Estimates from a network trained on simulations for possibly hypothetical materials (not first-principles results)

[ML-DFT-r2SCAN] Na2Sr3Pd intermetallic (Cmmm): intraband plasma frequency = 3.36 eV
[an ML model of a dielectric-dependent hybrid with spin–orbit coupling] β-(Al0.75Ga0.25)2O3/β-(Al0.625Ga0.375)2O3 interface on β-Ga2O3(−201) (remark: this method failed a lab check): barrier height for holes going from the first layer to the second layer = -0.09 eV
[ML-DFT-r2SCAN] amorphous hafnium silicate–crystalline Hf3V interface (remark: a learned potential made the glass; this method failed a lab check): metal gate effective work function = 3.92 eV
[ML-r²SCAN+D3] a-Si0.73Te0.27 (remark: a learned potential made the glass): per-atom formation energy = -0.08 eV per atom
[ML-DFT-r2SCAN] amorphous hafnium oxide–Cd3Ga interface (remark: a learned potential made the glass; this method failed a lab check): metal gate effective work function = 3.82 eV
[ML-DFT-r2SCAN] Fe2In7Mg5Ba3B2 (P4/nmm): enthalpy of formation = -0.20 eV per atom
[ML-DFT-r2SCAN] Ca2Zn intermetallic (I4/mmm): compression modulus = 26.0 GPa
[ML-r²SCAN+rVV10] SrAu8Bi3 intermetallic (R3m), (11-20) face: surface energy σ = 0.96 J m⁻²
[ML-RPBE] AuPt intermetallic (Cmcm), (112) face: RPBE ΔE_ads(*H) = -0.30 eV
[ML-DFT-r2SCAN] MnIrIn intermetallic (F-43m): enthalpy of formation = -0.26 eV per atom
[ML-DFT-HSE06] Nb2NiSe6 (C2/m): predicted Eg = 0.00 eV
[ML-DFT-r2SCAN] ScRuNi4 intermetallic (F-43m): shear modulus = 95 GPa
[ML-DFT-HSE06] Zn2BeO3 (zinc beryllium oxide) (Imm2), point defect Cl_O (remark: further charges may be stable): (1+/0) thermodynamic transition level above the valence band edge = 3.54 eV
[ML-DFT-r2SCAN] a-Zr0.53Si0.42La0.05O1.97 (remark: a learned potential made the glass): static relative permittivity = 13.1
[ML-r²SCAN+rVV10] SnGd4As2Se (P2/m): enthalpy of formation = -1.62 eV per atom
[ML-DFT-r2SCAN] LiTlNi4Zn2O8 (I4/mmm): predicted Eg = 0.38 eV
[ML-DFT-r2SCAN] silicon(001) covered by Nb3Rh, with interfacial Ca: specific interfacial energy = -0.03 J m⁻²
[ML-DFT-r2SCAN] Rb2Mg(CO3)2 (R-3), (0001) surface: IP = 3.72 eV
[ML-DFT-PBEsol] SrCo2Si2 (strontium cobalt silicide) (Cm): ρ(300 K) = 20.9 μΩ-cm
[ML-DFT-r2SCAN] YbAu10Ga2 (Fmmm): enthalpy of formation = -0.26 eV per atom
[ML-r²SCAN with HSE06 band edges] La on AlN(0001) (remark: this method failed a lab check): n-type Schottky barrier height = 2.22 eV
[ML-DFT-r2SCAN] Pt3Sb on amorphous ZrO2 (remark: a learned potential made the glass): work per unit area to separate the interface without relaxation = 0.61 J m⁻²
[ML-DFT-r2SCAN] Ba3WO6 (R-3), at 300 K: phonon thermal conductivity of the isotopically pure crystal = 2.77 W m⁻¹ K⁻¹
[ML-DFT-r2SCAN] Sc5TlS (P4/mmm), (112) surface: surface energy σ = 1.13 J m⁻²